Surrogate-model predictions for known or invented materials.

[ML-r²SCAN with HSE06 band edges] Si(110)/Ta5As4 interface (remark: this method failed a lab check): Schottky barrier to the conduction band = 0.5 eV
[ML-r²SCAN+rVV10 with HSE06 band edges] K(110) on ZrO2(001) (tetragonal zirconia structure): Schottky barrier to the conduction band = 0.5 eV